Output of a DFT surrogate for known or invented materials (not simulated directly)

With ML-r2SCAN with HSE06 band edges, we obtain for Ca replacing Y in Y4GeO8 in Pnma (in the growth that favours it most) (remark: further charges may be stable) an E_form at the VBM (q = +2) of 0.3 eV. With ML-r2SCAN with HSE06 band edges, we obtain for S replacing O in Nb2O5 in C2/c (in the growth that favours it most) (remark: further charges may be stable) an E_form at the VBM (q = +2) of -2.9 eV. Calculations on Al replacing Ti in Ba2TiS4 in P2_1/m (in the growth that favours it most) with ML-r2SCAN+rVV10 with HSE06 band edges (remark: further charges may be stable) yield an E_form at the VBM (q = +2) of 0.0 eV. Calculations on a Sr vacancy in SrSnO3 in I4/mcm (in the growth that favours it most) with ML-r2SCAN with HSE06 band edges (remark: further charges may be stable) yield an E_form at the VBM (q = +2) of 3.5 eV. Calculations on an In-on-Ag antisite in Ag2InAlTe4 in I-4 (in the growth that favours it most) with ML-r2SCAN+rVV10 with HSE06 band edges (remark: further charges may be stable) yield an E_form at the VBM (q = +2) of -0.5 eV. With ML-r2SCAN with HSE06 band edges, we obtain for Ir replacing O in YTaO4 in C2/c (in the growth that favours it most) (remark: further charges may be stable) an E_form at the VBM (q = +2) of -1.9 eV. Calculations on Tc replacing S in Ag2SnGeS4 in Pmn2_1 (in the growth that favours it most) with ML-r2SCAN with HSE06 band edges (remark: further charges may be stable) yield an E_form at the VBM (q = +2) of 2.7 eV. Calculations on an O vacancy in Y2Mg2O5 in P-3m1 (in the growth that favours it most) with ML-r2SCAN with HSE06 band edges (remark: further charges may be stable) yield an E_form at the VBM (q = +2) of -6.4 eV.